V2Sn3GeO10 (C2/c), Ho on Sn's site, in the growth that favours it most / ML-r2SCAN with HSE06 band edges (remark: further charges may be stable) / formation energy with Fermi level in mid gap 1.12 eV
monoclinic Al2InP3 (Cc), nitrogen interstitial defect / an ML model of the study of a defect (r2SCAN, against HSE06's band edges) (remark: further charges may be stable) / defect's formation energy in mid-gap, under the growth that favours it 3.30 eV
anti-K2NiF4-type Bi2Ca4O, thulium replacing calcium, in the growth that favours it most / ML-r2SCAN+rVV10 with HSE06 band edges (remark: further charges may be stable) / formation energy with Fermi level in mid gap -0.01 eV
rhombohedral CuGePS (R3m), arsenic replacing sulfur, in the growth that favours it most / ML-r2SCAN with HSE06 band edges (remark: further charges may be stable) / formation energy with Fermi level in mid gap 0.82 eV
tetragonal BeLi2GeS4 (I-4), beryllium-on-germanium antisite defect, in the growth that favours it most / ML-r2SCAN with HSE06 band edges (remark: further charges may be stable) / formation energy with Fermi level in mid gap 1.23 eV
C-type Dy2O3, magnesium interstitial defect, in the growth that favours it most / ML-r2SCAN with HSE06 band edges (remark: further charges may be stable) / formation energy with Fermi level in mid gap -0.81 eV
monoclinic Ca2SrBa3S6 (C2/m), lanthanum replacing barium, in the growth that favours it most / ML-r2SCAN with HSE06 band edges (remark: further charges may be stable) / formation energy with Fermi level in mid gap -1.29 eV
Ag2GeS3 (Cmc21), Cl on S's site, in the growth that favours it most / ML-r2SCAN with HSE06 band edges (remark: further charges may be stable) / formation energy with Fermi level in mid gap 0.68 eV
NaAuHfO3 (C2/c), W on Na's site, in the growth that favours it most / ML-r2SCAN with HSE06 band edges (remark: further charges may be stable) / formation energy with Fermi level in mid gap 6.46 eV
Ga4SnO8 (C2/m), interstitial H / an ML model of the study of a defect (r2SCAN, against HSE06's band edges) (remark: further charges may be stable) / defect's formation energy in mid-gap, under the growth that favours it -0.32 eV
monoclinic MgCu2SiSe3S (Cm), bromine replacing selenium / an ML model of the study of a defect (r2SCAN, against HSE06's band edges) (remark: further charges may be stable) / defect's formation energy in mid-gap, under the growth that favours it 1.40 eV
rhombohedral ordered BeTe0.5Se0.5 (R3m), hydrogen interstitial defect / an ML model of the study of a defect (r2SCAN, against HSE06's band edges) (remark: further charges may be stable) / defect's formation energy in mid-gap, under the growth that favours it 1.69 eV
tetragonal InBa2O3Cl (P4/nmm), indium-on-barium antisite defect, in the growth that favours it most / ML-r2SCAN with HSE06 band edges (remark: further charges may be stable) / formation energy with Fermi level in mid gap 1.01 eV
triclinic PbLi4Se4 (P-1), lithium interstitial, in the growth that favours it most / ML-r2SCAN with HSE06 band edges (remark: further charges may be stable) / formation energy with Fermi level in mid gap 0.15 eV
monoclinic Li4P2S7 (C2/c), antimony replacing sulfur, in the growth that favours it most / ML-r2SCAN with HSE06 band edges (remark: further charges may be stable) / formation energy with Fermi level in mid gap 2.38 eV
trigonal Al2Sr7Se9 (P312), hydrogen replacing selenium, in the growth that favours it most / ML-r2SCAN+rVV10 with HSE06 band edges (remark: further charges may be stable) / formation energy with Fermi level in mid gap 1.55 eV